Estimates for ideal, clean interfaces

Calculations on P4/mmm TiAlN2(001) [rock salt (100)] on Cmmm Nb5B6(010) with surrogate r2SCAN+rVV10 yield a work per unit area to separate the interface into two free surfaces of 3.09 J m⁻².